A fitted model's guesses for known or invented materials

We ran ML-r²SCAN+rVV10 on P-6m2 InSe(0001) on P21/m ZrS3(001) (remark: this method failed a lab check) and found that its work of separation is 0.23 J/m². When P-4m2 InGaSb2(100) [zincblende (110)] grown on P42/mnm tantalum dioxide (100) is calculated with ML-r²SCAN+rVV10 (remark: this method failed a lab check), the work of separation is 0.70 J/m². When I-4 zinc gallium telluride (100) grown on Fm-3m cobalt(100) is calculated with ML-r²SCAN+rVV10 (remark: this method failed a lab check), the work of separation is 1.63 J/m². When I4/mcm TlInSe2(110) on Pnma Ca2Sn(001) is calculated with ML-r²SCAN+rVV10 (remark: this method failed a lab check), the work of separation is 0.87 J/m². We ran ML-r²SCAN+rVV10 on P-3m1 SrMg2As2(0001) grown on Pnma platinum silicide (101) (remark: this method failed a lab check) and found that its work of separation is 1.62 J/m². We ran ML-r²SCAN+rVV10 on F-43m DyNiSb(110) grown on R-3 zinc hexafluorostannate (01-12) (remark: this method failed a lab check) and found that its work of separation is 1.45 J/m². We ran ML-r²SCAN+rVV10 on Pm-3m scandium trialuminide (111) grown on C2/m alumina(100) (remark: this method failed a lab check) and found that its work of separation is 0.51 J/m². When Fm-3m barium magnesium tungstate (100) grown on F-43m TiPtSn(110) is calculated with ML-r²SCAN+rVV10 (remark: this method failed a lab check), the work of separation is 1.61 J/m². When Fm-3m magnesium oxide (100) grown on P4/mbm Nb3B2(100) is calculated with ML-r²SCAN+rVV10 (remark: this method failed a lab check), the work of separation is 1.50 J/m². We ran ML-r²SCAN+rVV10 on Pnnm CuSe2(101) on I-42d CuInTe2(110) (remark: this method failed a lab check) and found that its work of separation is 0.48 J/m². When P42/mnm titanium dioxide (100) grown on R-3m RbTmS2(10-11), lattice match 2 is calculated with ML-r²SCAN+rVV10 (remark: this method failed a lab check), the work of separation is 0.58 J/m². When P21/m molybdenum ditelluride (001) grown on Pnnm iron diselenide (001) is calculated with ML-r²SCAN+rVV10 (remark: this method failed a lab check), the work of separation is 0.43 J/m².